Rough figures, taken from calculations and perturbed at random

wurtzite AlN in P63mc, Sc on Al's site next to Ti on Al's site by approximate HSE06 -> trap level Et − Ev (0/−) 4.82 eV